Estimates for ideal, clean interfaces

film of ZrB$_{12}$ (110) on cubic GeTe (110) by surrogate r²SCAN+rVV10 (remark: this method failed a lab check: work of separation) → work of separation W$_{sep}$ 1.69 J/m^2
P63/mmc C(0001) on I-42d CuAlTe2(110) by surrogate r²SCAN+rVV10 (remark: this method failed a lab check: work of separation) → work of separation W$_{sep}$ 0.27 J/m^2
film of Bi$_2$Te$_2$Se (0001) on Tm$_2$O$_2$S (01$\bar{1}$1) by surrogate r²SCAN+rVV10 → work of separation W$_{sep}$ 0.31 J/m^2
Pna21 MgSiN2(100) on I4/mmm Sr4P2O(001) by surrogate r²SCAN+rVV10 → work of separation W$_{sep}$ 1.74 J/m^2
Fddd TiSi2(111) on Pmmn Ag3Sn(001) by surrogate r²SCAN+rVV10 → work of separation W$_{sep}$ 1.42 J/m^2
film of YI$_3$ (0001) on YOF (01$\bar{1}$2) by surrogate r²SCAN+rVV10 → work of separation W$_{sep}$ 0.25 J/m^2
film of Ag$_3$Sn (001) on Sn (110) by surrogate r²SCAN+rVV10 → work of separation W$_{sep}$ 1.23 J/m^2
Immm Ti3B4(001) on F-43m GaN(110) by surrogate r²SCAN+rVV10 (remark: this method failed a lab check: work of separation) → work of separation W$_{sep}$ 3.4 J/m^2
P6/mmm LaCu2(10-11) on P63/mmc Ho(10-10) by surrogate r²SCAN+rVV10 → work of separation W$_{sep}$ 2.36 J/m^2
film of La$_4$Ti$_3$O$_{12}$ (01$\bar{1}$2) on MgSb$_2$O$_6$ (001) by surrogate r²SCAN+rVV10 → work of separation W$_{sep}$ 1.82 J/m^2
TiSi2(010) [Fddd]/BaSnF6(11-20) [R-3] by surrogate r²SCAN+rVV10 (remark: this method failed a lab check: work of separation) → work of separation W$_{sep}$ 0.64 J/m^2
film of Bi$_2$O$_2$Se (112) on CaBr$_2$ (010) by surrogate r²SCAN+rVV10 → work of separation W$_{sep}$ 0.58 J/m^2
film of TmIn$_3$ (110) on MnO (100) by surrogate r²SCAN+rVV10 (remark: this method failed a lab check: work of separation) → work of separation W$_{sep}$ 1.22 J/m^2
film of Hf$_5$Al$_3$N (10$\bar{1}$0) on AcH$_2$ (110) by surrogate r²SCAN+rVV10 → work of separation W$_{sep}$ 1.3 J/m^2
film of LuRh$_2$ (100) on HoS (100) by surrogate r²SCAN+rVV10 → work of separation W$_{sep}$ 2.33 J/m^2
film of Ba$_3$MgNb$_2$O$_9$ (10$\bar{1}$2) on cubic SrZrO$_3$ (110) by surrogate r²SCAN+rVV10 → work of separation W$_{sep}$ 2.73 J/m^2